Task: estimate the ML-r²SCAN+rVV10 result for NiMgInTe3 (Cm) (300 K).
Answer: lattice thermal conductivity of a polycrystal with 100 nm grains 2.05 W/(m·K)

Q: What does ML-DFT-r2SCAN give for Mg4V2O9 (P-3c1) (at 300 K)?
A: The lattice thermal conductivity of a polycrystal with 100 nm grains is 3.88 W/(m·K).